Estimated by a model fitted to DFT

Formula & Space group & Case & Theory & Remark & Result \\
\hline
4H-SiC & - & (Hᵢ + Clᵢ) complex & ML-hybrid DFT (HSE06) & - & pair binding energy for Clᵢ⁺¹ + Hᵢ⁻¹ ⇌ (Clᵢ–Hᵢ)⁰ (> 0 is attractive) 1.48 eV \\
monoclinic HfO₂ & P2₁/c & vacancy-assisted diffusion of substitutional In on Hf sites, q=-5 & estimated DFT (r2SCAN) & - & migration barrier 2.27 eV \\
wurtzite GaN & P6₃mc & (Gaᵢ + V(N)) complex & surrogate hybrid DFT (HSE06) & - & pair binding energy for V(N)⁻¹ + Gaᵢ⁺¹ + e⁻ ⇌ (V(N)–Gaᵢ)⁻¹ (> 0 is attractive) 3.41 eV \\
θ-Al2O3 & C2/m & C on O's site next to Ga on Al's site & ML-estimated hybrid DFT (HSE06) & shallow levels aren't counted & ε(-1/-2) − Ev 5 eV \\
monoclinic HfZrO₄ & Pc & (Feᵢ + Lu(Hf)) complex, long-range-ordered alloy & estimated hybrid DFT (HSE06) & shallow levels aren't counted & ε(+3/+2) − Ev 1.13 eV \\